Machine-learning estimates, not calculations

Compound  Method  Remark  Work of separation [J/m²]
cubic FeCo(110)/tetragonal SrGa4(112)  ML-estimated r2SCAN+rVV10  -  2.7
cubic CoGa(110)/orthorhombic Ru5Si3(110)  ML-estimated r2SCAN+rVV10  -  4
cubic Rh2P(110)/hexagonal Ti3Al(0001)  ML-estimated r2SCAN+rVV10  -  4.3
P6322 Ni3N(10-11) on P63/mmc Zr(0001)  ML-estimated r2SCAN+rVV10  -  4.8
cubic ScSb(100)/cubic Ag(110)  ML-estimated r2SCAN+rVV10  -  1.4
cubic YSb(100)/hexagonal SrCuAs(0001)  ML-estimated r2SCAN+rVV10  this method failed a lab check: work of separation  0.6
P42/mnm SnO2(100) on Pnnm OsSb2(110)  ML-estimated r2SCAN+rVV10  -  0.6
tetragonal NbIr(100)/hexagonal CdS(10-10)  ML-estimated r2SCAN+rVV10  this method failed a lab check: work of separation  2